Output of a DFT surrogate for materials that may not exist:

formula; space group; theory; mean linear thermal expansion at 300 K by r2SCAN [10⁻⁶/K]
MnAuGa; I4mm; ML-r²SCAN, quasi-harmonic to first order; 18.2